ScInPo$_3$ in Cmc2$_1$, No. 36, Hg substituting for Po by ML-HSE06 (remark: further charges may be stable) → (0/-1) acceptor level above the valence band 0.49 eV
NiGa2O4 in P4122, Mg on Ga's site by ML-HSE06 (remark: further charges may be stable) → (0/-1) acceptor level above the valence band 0.52 eV
ordered GaSb$_{0.75}$As$_{0.25}$ in P$\bar{4}$3m, No. 215, C substituting for As by ML-DD-RSH-CAM (remark: further charges may be stable) → (0/-1) acceptor level above the valence band 0.01 eV
gallium phosphide in F$\bar{4}$3m, No. 216, Cu substituting for Ga by ML-HSE06 (remark: further charges may be stable) → (0/-1) acceptor level above the valence band 0.32 eV
Cs$_6$KLi$_2$Sc$_3$Sb$_6$ in P$\bar{1}$, No. 2, Sb self-interstitial by ML-HSE06 (remark: further charges may be stable) → (0/-1) acceptor level above the valence band 0.74 eV
In$_7$BP$_8$ in P$\bar{1}$, No. 2, Cr substituting for In by ML-HSE06 (remark: further charges may be stable) → (0/-1) acceptor level above the valence band 0.91 eV
Cs$_3$Er$_2$InSe$_6$ in C2/m, No. 12, Mg substituting for In by ML-r2SCAN+rVV10 with HSE06 band edges (remark: further charges may be stable; 4f levels left out) → (0/-1) acceptor level above the valence band 0.38 eV
SrCa$_2$PdO$_5$ in C2/c, No. 15, Li substituting for Ca by ML-r2SCAN with HSE06 band edges (remark: further charges may be stable) → (0/-1) acceptor level above the valence band 0.58 eV
MgSc$_2$In$_2$HgSe$_8$ in P1, No. 1, Zn substituting for Mg by ML-r2SCAN with HSE06 band edges (remark: further charges may be stable) → (0/-1) acceptor level above the valence band 2.11 eV
Ta$_3$BSb$_2$O$_{12}$ in P$\bar{1}$, No. 2, interstitial H by ML-HSE06 (remark: further charges may be stable) → (0/-1) acceptor level above the valence band 3.46 eV
Cd$_4$BeSe$_5$ in I$\bar{4}$, No. 82, Li substituting for Cd by ML-r2SCAN+rVV10 with HSE06 band edges (remark: further charges may be stable) → (0/-1) acceptor level above the valence band 0.15 eV
Ba$_2$MgB$_2$S$_6$ in P2$_1$/c, No. 14, Mg vacancy defect by ML-r2SCAN with HSE06 band edges (remark: further charges may be stable) → (0/-1) acceptor level above the valence band 0.96 eV